# Estimates from a network trained on simulations for known or invented materials (not simulated directly)

ML-r2SCAN and r2SCAN+rVV10 gives monoclinic Rb2PbS3 in No. 12 a total (electronic + ionic) dielectric constant of 8.5. ML-DFT (r2SCAN) predicts that Fe79W6B15 metallic glass (at.%) (remark: a learned potential made the glass) has a density ρ of 8.46 g/cm³. ML-r2SCAN with HSE06 band edges gives interstitial Ni in CuHg2GaS4 in I-4 (in the growth that favours it most) (remark: further charges may be stable) a defect formation energy E^f for a mid-gap Fermi level of 1.20 eV. ML-DFT (r2SCAN) gives the SiO2–MgAl interface (remark: a learned potential made the glass; this method failed a lab check) an effective metal work function of 3.47 eV. ML-DFT (r2SCAN) gives the Al2O3–Rh3Ta interface (remark: a learned potential made the glass) a work of separation W_sep without relaxation of 1.69 J/m^2. ML-r2SCAN+U and PBEsol+U predicts that cubic Cu5Si4AsO14 in No. 198 has a total (electronic + ionic) dielectric constant of 8.0. an ML model of the study of adsorption in HSE06 (starting from r2SCAN's structures) gives the tetragonal Y3MgZn2 (110) surface in No. 123 an E_ads of COOH (HSE06) of -2.45 eV. ML-DFT (r2SCAN) gives Y2Ta3Ti5Zn3C7 in C2 an intraband plasma frequency of 2.29 eV. ML-r2SCAN+U gives Cr4O(AsO4)2 in P21/c an effective mass of electrons of 4.1 m_0. ML-DFT (r2SCAN) predicts that the (211) surface of BaPd2Sn2 in P4/nmm has a vacuum work function of 3.48 eV. ML-hybrid DFT (HSE06) predicts that CaCr4S8 in R-3m has a predicted band gap of 0.00 eV. ML-DFT (r2SCAN) gives cubic GaPtRhAl in No. 216 (remark: without LO-TO splitting) an ω_max(Γ) of 275 cm^-1.